Rough figures, taken from calculations and perturbed at random.

Approximate HSE06 predicts the shift of the VBO and CBO (In₀.₅Al₀.₅As − In₀.₅Ga₀.₅As) for interfacial As-site N in the In₀.₅Al₀.₅As/In₀.₅Ga₀.₅As(001) heterostructure (1.44×10¹⁴ per cm²) to be about 0.0 eV.
Turning to S substituting for Ge at the interface between GaAs and the Ge(001) substrate (1.55×10¹⁴ per cm²), the approximate HSE06 band line-up shift (GaAs minus Ge) amounts to about 0.5 eV.
Going by approximate r2SCAN, the shift of the VBO and CBO (In₀.₂₅Ga₀.₇₅As − GaAs) for the Al-on-Ga or Al-on-In substitutional defect at the interface of In₀.₂₅Ga₀.₇₅As on (001) GaAs (0.78×10¹⁴ per cm²) should be 0.00 eV.
The entry for Bi in place of As at the interface of Al0.5Ga0.5As on GaAs(001) (0.78×10¹⁴ per cm²) records the approximate r2SCAN shift of the VBO and CBO (Al₀.₅Ga₀.₅As − GaAs) as 0.00 eV.
Density functional theory with approximate r2SCAN puts the band line-up shift (Si₀.₅Ge₀.₅ minus Si) for a substitutional C impurity (Ge or Si site) at the Si₀.₅Ge₀.₅-on-Si(111) interface (1.95×10¹⁴ per cm²) (remark: the alloy is an ordered stand-in) at about -0.09 eV.
Approximate r2SCAN | O in place of P at the interface of In0.5Al0.5P on In0.5Ga0.5P(001) (1.55×10¹⁴ per cm²) | shift of the VBO and CBO (In₀.₅Al₀.₅P − In₀.₅Ga₀.₅P) | 0.0 eV
Checked the approximate r2SCAN shift of the VBO and CBO (AlAs − GaAs) for Sc in place of Al or Ga at the interface of AlAs on GaAs(001) (1.56×10¹⁴ per cm²) and got 0.1 eV.
In the approximate HSE06 description of Bi in place of As at the interface of Al0.5Ga0.5As on GaAs(001) (1.56×10¹⁴ per cm²), the shift of the VBO and CBO (Al₀.₅Ga₀.₅As − GaAs) is 0.02 eV.
